Machine-learning estimates for known or invented materials (not first-principles results):

| Formula | Method | Remark | Valence offset (film less substrate) [eV] |
|---|---|---|---|
| GaSb(110) [F-43m]/Ho2O3(110) [Ia-3] junction | ML-r²SCAN+rVV10 with HSE06 band edges | 4f levels left out | 2.93 |